Predictions of a model fitted to DFT for known or invented materials (not first-principles results)

Task: estimate the ML-r2SCAN result for Ti$_6$Nb$_2$ZnAgHg$_2$ [R3m, rhombohedral].
Answer: unscreened plasma frequency 2.6 eV

Task: estimate the ML-r2SCAN result for Hf3Zr3NiBi2 [P1].
Answer: unscreened plasma frequency 2.6 eV

Q: What does ML-r2SCAN give for FeZn$_5$ [Cm, monoclinic]?
A: The unscreened plasma frequency is 4.8 eV.

Q: What does ML-r2SCAN give for CdZr$_2$F$_{11}$ [Ibam, orthorhombic]?
A: The unscreened plasma frequency is 0.5 eV.

Q: What does ML-r2SCAN give for Hf$_3$FePd$_{12}$ [P4/mmm, tetragonal]?
A: The unscreened plasma frequency is 2.7 eV.

Q: What does ML-r2SCAN+D4, from the Fermi surface give for YBi$_3$ [Pnma, orthorhombic]?
A: The mean plasma energy ħω_p is 2.6 eV.

Task: estimate the ML-r2SCAN result for La$_2$Nb$_2$O$_7$ [Fd$\bar{3}$m, cubic].
Answer: unscreened plasma frequency 1.6 eV

Task: estimate the ML-r2SCAN result for Al$_2$NiBi$_2$Rh$_3$ [P4$_3$32, cubic].
Answer: unscreened plasma frequency 3.1 eV